ML estimates for materials that may not exist (not calculations):

Calculations on Ca2O2Zn [C2/c, #15] with ML-DFT-r2SCAN yield an imaginary part of the dielectric constant due to interband transitions at 1.25 eV of 7.6.
With ML-DFT-r2SCAN, we obtain for PrCu2Sn2 [C2/m, #12] an imaginary part of the dielectric constant due to interband transitions at 1.25 eV of 23.1.